Output of a DFT surrogate for real and hypothetical materials (not first-principles results):

With ML-r²SCAN+rVV10 with HSE06 band edges, we obtain for Bi(0001) on Li-ended LiAlO2(101) (γ-LiAlO2 structure) a Schottky barrier Φ$_n$ of 3.41 eV.

With ML-r²SCAN+rVV10 with HSE06 band edges, we obtain for PbF$_2$(111) (fluorite structure) with a Pt(001) overlayer a Schottky barrier Φ$_n$ of 3.21 eV.

With ML-r²SCAN+rVV10 with HSE06 band edges, we obtain for NaTaO$_3$(001) (orthorhombic perovskite structure) with a Sn(100) overlayer a Schottky barrier Φ$_n$ of 0.07 eV.

With ML-r²SCAN+rVV10 with HSE06 band edges, we obtain for InTaO$_4$(010) (wolframite structure) with an Ir(001) overlayer a Schottky barrier Φ$_n$ of 1.95 eV.

With ML-r²SCAN+rVV10 with HSE06 band edges, we obtain for LaInO$_3$(010) (orthorhombic perovskite structure) with a CoAl(110) overlayer a Schottky barrier Φ$_n$ of 1.55 eV.

With ML-r²SCAN+rVV10 with HSE06 band edges, we obtain for Cd(0001) on CeO2(111) (fluorite structure) a Schottky barrier Φ$_n$ of 0.84 eV.

With ML-r²SCAN+rVV10 with HSE06 band edges, we obtain for Ir(111) on K-ended KMgF3(001) (cubic perovskite structure) a Schottky barrier Φ$_n$ of 6.16 eV.

Calculations on Sc$_2$Si$_2$O$_7$(111) (thortveitite structure) with a Nb(110) overlayer with ML-r²SCAN+rVV10 with HSE06 band edges yield a Schottky barrier Φ$_n$ of 1.79 eV.

Calculations on LaGaO$_3$(010) (orthorhombic perovskite structure) with a CuZn(110) overlayer with ML-r²SCAN+rVV10 with HSE06 band edges yield a Schottky barrier Φ$_n$ of 2.70 eV.

Calculations on SrO(001) (rock salt structure) with a Cu$_3$Au(111) overlayer with ML-r²SCAN+rVV10 with HSE06 band edges yield a Schottky barrier Φ$_n$ of 2.61 eV.

With ML-r²SCAN+rVV10 with HSE06 band edges, we obtain for BaO(001) (rock salt structure) with a Cu$_3$Au(111) overlayer a Schottky barrier Φ$_n$ of 1.80 eV.

Calculations on Hf-terminated SrHfO$_3$(101) (orthorhombic perovskite structure) with a Rh(001) overlayer with ML-r²SCAN+rVV10 with HSE06 band edges yield a Schottky barrier Φ$_n$ of 3.04 eV.

Calculations on Sr$_2$TiO$_4$(001) (K2NiF4 structure) with a Pt(111) overlayer with ML-r²SCAN+rVV10 with HSE06 band edges yield a Schottky barrier Φ$_n$ of 1.41 eV.

Calculations on YAlO$_3$(001) (orthorhombic perovskite structure) with a Hf(0001) overlayer with ML-r²SCAN+rVV10 with HSE06 band edges yield a Schottky barrier Φ$_n$ of 2.60 eV.

With ML-r²SCAN+rVV10 with HSE06 band edges, we obtain for TeO$_2$(100) (paratellurite structure) with a Pb(001) overlayer a Schottky barrier Φ$_n$ of 1.57 eV.

Calculations on Sr-terminated SrZrO$_3$(101) (orthorhombic perovskite structure) with a Sb(0001) overlayer with ML-r²SCAN+rVV10 with HSE06 band edges yield a Schottky barrier Φ$_n$ of 3.15 eV.

With ML-r²SCAN+rVV10 with HSE06 band edges, we obtain for Ni(001) on CaZrO3(001) (orthorhombic perovskite structure) a Schottky barrier Φ$_n$ of 1.85 eV.

Calculations on Bi$_2$O$_3$(010) (bismite structure) with a Ni(001) overlayer with ML-r²SCAN+rVV10 with HSE06 band edges yield a Schottky barrier Φ$_n$ of 1.26 eV.

Calculations on Ni(001) on Li3PO4(110) (lithiophosphate structure) with ML-r²SCAN+rVV10 with HSE06 band edges yield a Schottky barrier Φ$_n$ of 4.45 eV.

Calculations on YVO$_4$(110) (zircon structure) with an Al(111) overlayer with ML-r²SCAN+rVV10 with HSE06 band edges yield a Schottky barrier Φ$_n$ of 0.27 eV.

Calculations on ZnTiO$_3$(0001) (ilmenite structure) with a Rh(111) overlayer with ML-r²SCAN+rVV10 with HSE06 band edges yield a Schottky barrier Φ$_n$ of 2.24 eV.

With ML-r²SCAN+rVV10 with HSE06 band edges, we obtain for CaWO$_4$(112) (scheelite structure) with a W(110) overlayer a Schottky barrier Φ$_n$ of 1.26 eV.

Calculations on Y$_2$SiO$_5$(−111) (X2 oxyorthosilicate structure) with an Au(001) overlayer with ML-r²SCAN+rVV10 with HSE06 band edges yield a Schottky barrier Φ$_n$ of 3.73 eV.

With ML-r²SCAN+rVV10 with HSE06 band edges, we obtain for HfSiO$_4$(100) (zircon structure) with a Sr(111) overlayer a Schottky barrier Φ$_n$ of 1.65 eV.